Output of a DFT surrogate for real and hypothetical materials (not first-principles results).

When V3RbO8 in P-3, No. 147 is calculated with ML-DFT (r2SCAN), the electron effective mass along c is 11.6 m0. We ran ML-DFT (r2SCAN) on MoLi6N4 in P42/nmc, No. 137 and found that its electron effective mass along c is 3.3 m0.